# Machine-learning estimates for real and hypothetical materials (not simulated directly)

ML-DFT (r2SCAN) run on ordered Cs0.5Rb0.5Se (P2_1/c, #14), (100)-oriented surface finished: E_vac − E_VBM = 3.23 eV
ML-DFT (r2SCAN) run on Ba3WO6 (P2_1/c, #14), (10-3)-oriented surface finished: E_vac − E_VBM = 4.81 eV
ML-DFT (r2SCAN) run on Tl2CaZrSe4 (C2/c, #15), (100)-oriented surface finished: E_vac − E_VBM = 4.37 eV
ML-DFT (r2SCAN) run on BaGdAgTe3 (Cmcm, #63), (023)-oriented surface finished: E_vac − E_VBM = 4.70 eV
ML-r2SCAN+rVV10 run on TlPuBr4 (C2/m, #12), (11-2)-oriented surface finished: E_vac − E_VBM = 5.37 eV
ML-DFT (r2SCAN) run on CsNa3Li12Ge4O16 (I4/m, #87), (001)-oriented surface finished: E_vac − E_VBM = 5.04 eV
ML-r2SCAN+rVV10 run on BaZn15S16 (Pm, #6), (112)-oriented surface finished: E_vac − E_VBM = 5.97 eV
ML-DFT (r2SCAN) run on In4Am2O9 (C2/m, #12), (20-1)-oriented surface finished: E_vac − E_VBM = 4.78 eV